# Output of a DFT surrogate for materials that may not exist

BeCaSi₂As₄ (No. 82) was studied in ML-r2SCAN meta-GGA, where its total (electronic + ionic) dielectric constant equals 15.4.

Within ML-r2SCAN meta-GGA, W₂AlNaO₈ (No. 12) is found to have a total (electronic + ionic) dielectric constant of 7.2.

Within ML-HSE06+D3, CrYSeS₂ (No. 62) is found to have a total (electronic + ionic) dielectric constant of 17.7.

CaZnSnSe4 (Ama2) was studied in ML-r2SCAN and r2SCAN+rVV10, where its total (electronic + ionic) dielectric constant equals 11.6.

HfGa₂Sr₃O₈ (No. 164) was studied in ML-r2SCAN meta-GGA, where its total (electronic + ionic) dielectric constant equals 24.5.

Within ML-r2SCAN meta-GGA, Mg2CdZnS4 (I-42m) is found to have a total (electronic + ionic) dielectric constant of 7.4.

Within ML-r2SCAN+U and HSE06, SnMnRaF₆ (No. 143) is found to have a total (electronic + ionic) dielectric constant of 21.7.

Within ML-r2SCAN meta-GGA, LiNd(SO4)2 (P-1) is found to have a total (electronic + ionic) dielectric constant of 8.3.

Fe₂GeTe₂O (No. 36) was studied in ML-r2SCAN and r2SCAN+rVV10, where its total (electronic + ionic) dielectric constant equals 19.2.

Within ML-HSE06 hybrid DFT, (NH₄)₂SO₃·H₂O (No. 14) is found to have a total (electronic + ionic) dielectric constant of 5.47.

CuLa₃O₆ (No. 36) was studied in ML-r2SCAN, with HSE06's ε∞, where its total (electronic + ionic) dielectric constant equals 18.1.

Y₄VP₃Pd₄O₂₄ (No. 163) was studied in ML-r2SCAN and HSE06, where its total (electronic + ionic) dielectric constant equals 13.4.